- Pm-3m CsCl(110) on Pm-3m YB6(111): ML-r2SCAN+rVV10 (remark: this method failed a lab check) interfacial work of separation 0.41 J/m²
- Al2ZnCd3Hg2Se6S3(0 0 1) in P2/m, from the bulk band edges: ML-hybrid DFT (HSE06) IP 6.27 eV
- Zr4P3S in R-3m: ML-r2SCAN+D4 B_0 139 GPa
- YCl3 bilayer: ML-r2SCAN+rVV10 (remark: this method failed a lab check) work of adhesion 0.149 J/m²